{"formula": "orthorhombic Ba2SiP4", "case": "(2 1 0) surface plane", "xc": "ML-r2SCAN+rVV10", "E_surf [J/m2]": 0.7}
{"formula": "Hf2V3Fe", "sg": "R-3m", "case": "(0001) surface", "xc": "ML-r2SCAN", "E_surf [J/m2]": 2.7}